Estimates, from a fitted model

Columns: ML-estimated direct gap [electronvolts]; ML-estimated volume per atom [Å³]; ML-estimated bulk modulus [GPa]; ML-estimated Young's modulus [GPa]; ML-estimated high-frequency dielectric constant
Cr0.3Mn0.7Se is 1.38, 21.5, 49.4, 53, 8.5
Ce1 P2 Rb1 S6 is 2.30, 25.2, 24.8, 33.7, 4.38
Pr0.98Al1.02S3 (#12) is 2.57, 20.8, 81, 96, 6.9
Ga1 O3 Rb1 Sn1 is 3.72, 18.79, 39.8, 55, 3.63
Ge1 Rb1 Te3 is 0.84, 36.5, 14.9, 19.6, 7.4
Rb6K2Pb3PtBr24 is 2.25, 34.8, 12.3, 15.0, 3.64
B4 Br6 Se3 is 3.49, 27.2, 9.7, 13.9, 3.83
Dy5Hf3N9 is 1.72, 13.74, 178, 297, 8.0
Ge0.88Sr0.12S is 1.81, 22.5, 33.9, 49.3, 9.5
Al4 Ge4 Si1 is 1.12, 20.2, 73, 103, 19.9
La3Tl3SiW6O26 is 4.09, 14.16, 95, 99, 4.62
Cs2AgInBr5.42I0.58 is 2.08, 34.9, 21.6, 25.2, 3.80
Ga1 Lu1 S3 is 3.36, 22.5, 52, 69, 5.4
Cs2AgBiBr2.86Cl3.14 is 2.98, 33.6, 25.7, 24.1, 4.30